Machine-learning estimates, not calculations

The complex formed by a Co interstitial and a Cu interstitial in ZnO was studied in ML-predicted HSE, where its E_bind for Co_i^{1+} + Cu_i^{1+} ⇌ (Co_i–Cu_i)^{2+} (energy cost of separating the pair) equals -0.26 eV.